Values estimated by a neural network for known or invented materials (not calculations).

Y4Si3 (space group Pmma) / ML-r2SCAN meta-GGA / intrinsic resistivity at 300 K 114 μΩ-cm
LaAuIn (space group P-62m) / ML-r2SCAN meta-GGA / intrinsic resistivity at 300 K 50 μΩ-cm